Estimates, from a fitted model

# ML-estimated workfunction [electron-volts]; ML-estimated thermal conductivity [W/(cm K)]; ML-estimated Young's modulus E [GPa]; ML-estimated bulk modulus B [GPa]; ML-estimated volume per atom V₀ [Å^3]
BrCl4GaSb2Te2: 5.42, 0.0057, 22.8, 19.4, 30.5
Li2Ta: 3.08, 0.288, 56, 46.5, 17.58
N6Sm: 4.59, 0.0315, 55, 48.8, 14.22
CH5GeI3N2: 4.93, 0.0137, 14.5, 10.5, 20.0
FeO2Pd: 4.81, 0.78, 182, 180, 11.30
Ca3Ge2Rh: 2.69, 0.083, 88, 58, 23.6
Mg3Y4Ge6Cu3: 3.91, 0.198, 138, 82, 19.16
Ag3BiI10K4: 4.71, 0.00235, 18.3, 16.4, 38.7
Er2.78Ca2.22Ge4: 3.21, 0.084, 111, 69, 23.5
Bi1.67Sb0.33Te1.85Se1.15: 5.09, 0.0082, 50, 42.3, 31.5
CoFeO3: 5.62, 0.111, 246, 223, 9.50
Ag2Ni3Te4: 4.77, 0.102, 61, 66, 20.5
Pr0.15La1.85C2.949: 2.39, 0.0263, 111, 90, 17.24
As2CsRu2: 1.89, 0.080, 68, 45.2, 23.8
chromium disulfide (CrS2): 5.07, 0.132, 108, 59, 16.58
RbAlRe2: 2.28, 0.127, 69, 57, 23.6
Mo0.99F0.01: 4.43, 1.37, 320, 266, 15.50
hexagonal TbY2 (P63/mmc, no. 194): 3.05, 0.094, 59, 40.5, 32.6
Co0.9Ir0.1: 4.66, 0.73, 230, 200, 11.51
As2Nb2Rb: 1.81, 0.082, 75, 48.5, 24.0
Sn2SbSe0.46S1.54Br3: 4.96, 0.0054, 26.3, 21.3, 29.5
La0.74Ca0.26B6: 2.63, 0.58, 300, 170, 10.16
Mn3Zn4: 4.22, 0.162, 124, 91, 14.42
Li0.7Zn0.5Ge1.5Ga0.3N3: 5.36, 0.133, 214, 147, 11.29